ML estimates for possibly hypothetical materials (not simulated directly):

ScPdSb (100) on a Pd₇Se₂ (001) substrate / ML-r2SCAN+rVV10 (remark: this method failed a lab check) / work of separation: 2.48 J m-2
Mg₂Si (111) on a GaAs (100) substrate, coincidence cell 2 / ML-r2SCAN+rVV10 (remark: this method failed a lab check) / work of separation: 1.11 J m-2
CuInSe₂ (110) on a Sr₃SiO (100) substrate / ML-r2SCAN+rVV10 (remark: this method failed a lab check) / work of separation: 1.57 J m-2
KCl (100) on a HfO₂ (010) [Pbca] substrate / ML-r2SCAN+rVV10 (remark: this method failed a lab check) / work of separation: 0.69 J m-2
Fm-3m Pt(110) on Pmn21 Cu2CdSiS4(110) / ML-r2SCAN+rVV10 (remark: this method failed a lab check) / work of separation: 1.77 J m-2
CuBS₂ (110) on a SiO₂ (110) [I-42d] substrate, coincidence cell 2 / ML-r2SCAN+rVV10 (remark: this method failed a lab check) / work of separation: 1.16 J m-2
Xe (110) on a Ge₂ON₂ (110) substrate / ML-r2SCAN+rVV10 (remark: this method failed a lab check) / work of separation: 0.14 J m-2
Ta₂Si (101) on a Ti₂AlN (10-10) substrate / ML-r2SCAN+rVV10 (remark: this method failed a lab check) / work of separation: 2.64 J m-2
IrSb₃ (110) on a NdHg (110) substrate / ML-r2SCAN+rVV10 (remark: this method failed a lab check) / work of separation: 2.23 J m-2
Nb₃B₄ (001) on a K₂PtCl₄ (100) substrate / ML-r2SCAN+rVV10 (remark: this method failed a lab check) / work of separation: 1.25 J m-2
TiRu (100) on a GaAs (100) substrate / ML-r2SCAN+rVV10 (remark: this method failed a lab check) / work of separation: 3.62 J m-2
Ti₂AlN (0001) on a Ni₂In₃ (0001) substrate, coincidence cell 3 / ML-r2SCAN+rVV10 (remark: this method failed a lab check) / work of separation: 3.37 J m-2
ScSe (100) on an AlInP₂ (112) [zincblende (110)] substrate, coincidence cell 2 / ML-r2SCAN+rVV10 (remark: this method failed a lab check) / work of separation: 0.97 J m-2
Ti₂AlN (0001) on a Mg₄Ta₂O₉ (0001) substrate / ML-r2SCAN+rVV10 (remark: this method failed a lab check) / work of separation: 1.41 J m-2
PbS (100) on a Tl₂PtCl₆ (100) substrate / ML-r2SCAN+rVV10 (remark: this method failed a lab check) / work of separation: 0.26 J m-2
SiGe (110) on a Cu₃Sn (001) substrate / ML-r2SCAN+rVV10 (remark: this method failed a lab check) / work of separation: 1.82 J m-2
TiRu (100) on a ScVO₄ (101) substrate, coincidence cell 2 / ML-r2SCAN+rVV10 (remark: this method failed a lab check) / work of separation: 2.39 J m-2
I41/amd WB(001) on P41212 TeO2(110) / ML-r2SCAN+rVV10 (remark: this method failed a lab check) / work of separation: 1.19 J m-2
Pnma LaLuO3(100) on P42/mnm MgF2(110) / ML-r2SCAN+rVV10 (remark: this method failed a lab check) / work of separation: 1.34 J m-2
NbP (001) on a VP (10-10) substrate / ML-r2SCAN+rVV10 (remark: this method failed a lab check) / work of separation: 3.73 J m-2
ZnTe (110) on a Ge₂Sb₂Te₅ (0001) substrate / ML-r2SCAN+rVV10 (remark: this method failed a lab check) / work of separation: 0.24 J m-2
SrHfO₃ (001) on a HgCdO₂ (100) substrate / ML-r2SCAN+rVV10 (remark: this method failed a lab check) / work of separation: 1.24 J m-2
Nb₄O₅ (100) on a cubic ZrO₂ (111) substrate, coincidence cell 2 / ML-r2SCAN+rVV10 (remark: this method failed a lab check) / work of separation: 2.26 J m-2
ScAlN₂ (010) [wurtzite (10-10)] on a ScNbO₄ (110) substrate / ML-r2SCAN+rVV10 (remark: this method failed a lab check) / work of separation: 2.01 J m-2